Rough figures, taken from calculations and perturbed at random.

The approximate hybrid DFT (HSE06) result for the binding energy (positive if they attract) (between neutral defects) of a Sn–vacancy defect pair (Sn(Ga)–Va(Ga)) in GaN is 2.94 eV.
For a system consisting of In on InGaAs2(110) (remark: this method failed a lab check: a barrier's change between two contacts on one III–V crystal; this method failed a lab check: a barrier's change between two nitrides or other such compounds on Si or Ge), the approximate r²SCAN with HSE06 band edges electron barrier is about 0.19 eV.
The binding energy (positive if they attract) (between neutral defects) for an O–O defect pair (Oᵢ–Oᵢ) in ordered Hf₀.₅Zr₀.₅O₂ (Pc, ordered alloy structure), according to approximate hybrid DFT (HSE06), is -0.2 eV.
In the case of Sb incorporated on the As sublattice at the Al₀.₂₅Ga₀.₇₅As-on-GaAs(001) interface (1.56×10¹⁴ cm⁻²), the segregation energy (from the interior of Al0.25Ga0.75As) from approximate DFT (r2SCAN) is -0.1 eV.
The approximate DFT (r2SCAN) functional places the segregation energy at the deepest site for Mo-doped Au at 900 K at about -0.09 eV.
Note on the ZnSe(100)/LiCoO₂(101̄4) interface: conduction offset (film less substrate) with approximate r²SCAN+rVV10 with HSE06 band edges is about -0.64 eV.
The metastable transition level above valence band (+4/+3) for C on O's site next to La on Hf's site in monoclinic HfO2 (P21/c), according to approximate DFT (r2SCAN), is about 0.42 eV.
For a system consisting of a C–H defect pair (C(O)–Hᵢ) in monoclinic Ga₂O₃, the approximate DFT (r2SCAN) metastable transition level above valence band (+2/+1) is 0.47 eV.
When diffusion of the Be(Ga)-Va(Ga) complex in GaN (q=-4) (remark: The guest and the vacancy have formal charges of one sign, so they may repel, and be kept together only by the definition) is treated with approximate DFT (r2SCAN), the upper bound on the migration barrier (in all three dimensions) is 1.77 eV.
Modelling Be_Al or Be_Ga at the Al₀.₅Ga₀.₅As/GaAs(001) interface (1.56×10¹⁴ cm⁻²) with approximate hybrid DFT (HSE06), one finds that the energy relative to the main interface site (in place of Ga, in the second atomic layer of GaAs) is 0.03 eV.
With exchange and correlation described by approximate PBE0, the binding energy (positive if they attract) (Al_Mg(+1) + Ti_Mg(+1) → Al_Mg–Ti_Mg(+2)) for an Al–Ti defect pair (Al(Mg)–Ti(Mg)) in MgO is -0.53 eV.
Going by approximate hybrid DFT (HSE06), the binding energy (positive if they attract) (Fermi level at the valence band's top) for a Cl–vacancy defect pair (Cl(Te)–Va(Te)) in CdTe should be -0.52 eV.
Modelling carbon occupying the silicon site at the interface of GaP grown on (001)-oriented silicon (0.84×10¹⁴ cm⁻²) with approximate DFT (r2SCAN), one finds that the segregation energy (from the interior of Si) is -0.4 eV.
The conduction offset (film less substrate) for the LiNbO₂(0001)/Sr₃BiN(110) interface, according to approximate r²SCAN+rVV10 with HSE06 band edges, is about 0.2 eV.
For interstitial He diffusion in ZnO (q=0), the migration barrier (along [0 0 1]) expected from approximate hybrid DFT (HSE06) is about 0.87 eV.
What does approximate hybrid DFT (HSE06) give for the segregation energy (from the interior of In0.5Ga0.5As) of Sc substituting for Al, Ga or In at the In₀.₅Al₀.₅As/In₀.₅Ga₀.₅As(001) interface (1.44×10¹⁴ cm⁻²)? 0.03 eV.
Estimated electron barrier for Cu₃Sn(001) on SrZn₂P₂(101̄1) (remark: this method failed a lab check: a barrier's change between two metals on one substrate) (approximate r²SCAN+rVV10 with HSE06 band edges): about 1.18 eV.
